Every entry in this file is a machine-learned estimate of what the listed functional would return, not a calculated or measured result. Some random noise has been added.

For Li at an interstitial site at the buried interface of NiGe-covered Si(001) (remark: an idealized interface), the estimated r2SCAN bulk-to-interface segregation energy is about -0.7 eV.
The estimated r2SCAN+rVV10 result for the interfacial work of separation (both surfaces relaxed, impurity retained by the one that binds it more strongly) of Pd(001)/PbF₂(111) with 13.3 atoms/nm² of B between film and substrate (remark: this method failed a lab check: a work of adhesion's change between two substrates) is 0.9 J m⁻².
The interface segregation energy (lowest-energy interface site minus semiconductor bulk site) that estimated r2SCAN assigns to Te on a host lattice site at the junction of V₂B₃ and Si(001) (remark: an idealized interface) is about -2.2 eV.
The estimated HSE06 result for the pair binding energy (isolated defects minus complex) for neutral defects of Cd on Ge's site next to Cr on Ge's site in diamond-cubic Ge (Fd-3m) is 0.2 eV.
Checked the estimated HSE06 binding energy (positive if bound) for neutral pair from neutral constituents for Ca on Zr's site next to interstitial Al in monoclinic ZrO2 (P21/c) and got about 6.6 eV.
Estimated r2SCAN work of adhesion (energy per area to part the interface into relaxed surfaces, leaving the impurity where the energy is lower) for the interface between RuAl(110) and MoC(101̄0) containing 10.9 atoms/nm² of B (remark: not checked against measurements): 3.29 J m⁻².
The estimated r2SCAN+rVV10 value of the work of separation (relaxed, with the impurity staying on whichever surface gives the lower energy) for Al(111) in contact with B-terminated TaB₂(0001) across an interface containing 12.1 atoms of Mg per square nanometre (remark: this method has passed no lab check, and failed one on pairs that react) is 2.36 J m⁻².
According to estimated r2SCAN+rVV10, the work of adhesion (energy per area to part the interface into relaxed surfaces, leaving the impurity where the energy is lower) for Ir(001) on Li₂CO₃(001) with S at 9.7 atoms per nm² where the two meet (remark: this method failed a lab check: a work of adhesion's change between two substrates) equals about 0.48 J m⁻².
The energy of segregation (dopant at the optimal interface site minus dopant in the semiconductor) that estimated r2SCAN assigns to the Na_i defect at the interface of TiNi₂Ga on Si(111) (remark: an idealized interface) is -0.92 eV.
With estimated HSE06, the E_bind (neutral defects, positive means attraction) for the Ni(Ge)-Sc(Ge) complex in zinc-blende GeSi (F-43m, an ordered alloy) is about 1.01 eV.
Question: For Tl(0001) on PtCoO₂(112̄0) with Cl at 6.9 atoms per nm² where the two meet (remark: this method has passed no lab check, and failed one on pairs that react), what is the impurity-modified work of separation in estimated r2SCAN+rVV10? Answer: about 0.81 J m⁻².
Turning to a vacancy with two Se and two B on neighbouring lattice sites in Ge (germanium), the estimated HSE06 full dissociation energy (cost of separating the cluster into a vacancy and individual dopants, all neutral) amounts to about 4.8 eV.
Q: What is the estimated r2SCAN dopant segregation energy for a single S interstitial at the interface that Si(001) forms with NbN (remark: an idealized interface)? A: -2.52 eV.
